Every entry in this file is a machine-learned estimate of what the listed functional would return, not a calculated or measured result. Some random noise has been added.

With the estimated r2SCAN functional, the segregation energy (energy change on moving the dopant from inside the semiconductor to its most stable interface site) for Se substituting for Si at the boundary between Si(001) and a film of amorphous Sc0.6La0.4O1.5 (remark: an idealized interface; a learned potential made the glass) works out to -1.3 eV.
For the Mn_i defect and F substituting for N side by side in bulk hexagonal BN, the pair stabilization energy (energy saved by combining two neutral defects into a neutral complex) expected from estimated HSE06 is 3.1 eV.
The estimated r2SCAN value of the interface segregation energy (referenced to the dopant inside the semiconductor, negative if the best interface site attracts it) for an interstitial W atom at the junction of Pd2Ge and Si(111) (remark: an idealized interface) is about -2.16 eV.
For reference, the estimated HSE06 binding energy (separated minus paired, all defects neutral) for the C_Ge substitutional defect next to a single Hf atom replacing Ge in SiGe is 0.5 eV.
In estimated r2SCAN+rVV10, the interfacial work of separation associated with a film of Ti(0001) on WC-ended W2C(110) (ζ-Fe2N structure) with 1.1e15 O atoms per square centimetre at the interface (remark: this method has passed no lab check, and failed one on pairs that react) is 4.02 J/m².
Evaluating the binding energy for the first-neighbour pair formed by the Te monovacancy and an interstitial C atom in CdTe (remark: all defects neutral) with estimated HSE06 gives 2.91 eV.
If you need the cumulative binding energy for a vacancy decorated with one Zn and three B on adjacent substitutional sites in silicon (remark: all defects neutral), estimated HSE06 gives about 3.6 eV.
Result for one Ru atom in an interstitial position at an interface site in the Ag3Sn (relaxed from COD 9011118)/Si(001) stack (remark: an idealized interface), estimated r2SCAN level, energy of segregation (dopant at the optimal interface site minus dopant in the semiconductor): about -1.3 eV.
At the estimated HSE06 level, the neutral-pair binding energy (positive when the pair is more stable than its separate neutral parts) for a defect pair in Si (Fd-3m) with one Co atom in an interstitial position next to interstitial Sc is 1.4 eV.
The estimated HSE06 value of the defect-defect binding energy for one C atom in an interstitial position immediately neighbouring the P_Si substitutional defect in SiGe (remark: all defects neutral) is about 1.0 eV.
Q: What is the estimated r2SCAN segregation energy (energy change on moving the dopant from inside the semiconductor to its most stable interface site) for an interstitial Zn atom at the boundary between Ge(001) and a film of Sn (remark: an idealized interface)? A: about -2.21 eV.
For Sn(100) in contact with Li3PO4(110) (lithiophosphate structure) across an interface containing 13.9 atoms of Si per square nanometre (remark: not checked against measurements), the relaxed interfacial work of separation at the estimated r2SCAN level of theory is 0.19 J/m².
The estimated r2SCAN value of the solute segregation energy (energy with the dopant at its preferred interface site less that with it in the semiconductor) for C at an interstitial site at the plane of contact between VIr3 (relaxed from COD 1538096) and Ge(001) (remark: an idealized interface) is -2.98 eV.
For reference, the estimated r2SCAN+rVV10 relaxed interfacial work of separation for the Au(001)-on-rock salt-type NaCl(110) interface carrying 9.1e14 Mn atoms per square centimetre (remark: this method failed a lab check: a work of adhesion's change between two substrates) is 1.02 J/m2.
Turning to orthorhombic perovskite-type LaScO3(100) covered first with an amount of O equivalent to 3/4 ML and then with Al(001) (remark: this method failed a lab check: a work of adhesion's change between two substrates), the estimated r2SCAN+rVV10 impurity-modified work of separation amounts to 1.7 J/m2.
If estimated r2SCAN is used for In substituting for Si located at the Si(001)/La5Si3 boundary (remark: an idealized interface), the resulting interface segregation energy is -1.0 eV.
For reference, the estimated r2SCAN+rVV10 work of separation for rock salt-type TiN(110) covered first with 3.4e14 atoms/cm² of F and then with Pd(111) (remark: this method has passed no lab check, and failed one on pairs that react) is about 1.6 J/m2.
